We used a machine-learned model to estimate what the named method would give for every value below; these are not calculations or measurements. Some random noise has been added.

According to ML-HSE06, the defect binding energy (pair and separate parts all uncharged, positive means bound) for an extra Na atom between lattice sites immediately neighbouring substitutional Hf on the Si site in Si3N4 equals 0.6 eV.
If you need the neutral binding energy (referenced to the two isolated neutral defects, positive if pairing is favoured) for the Ni interstitial in the first coordination shell of interstitial Ta in Si (Fd-3m), ML-HSE06 gives 0.6 eV.
The total binding energy (fully separated minus clustered, neutral charge states throughout) obtained with ML-HSE06 for the vacancy-dopant cluster S2ZnV in Ge is 5.3 eV.
Modelling the first-neighbour pair formed by the Ga-on-Zn substitution and the Be-on-Zn substitution in ZnTe with ML-HSE06, one finds that the binding energy (cost of moving the two defects far apart, all species neutral) is 0.9 eV.
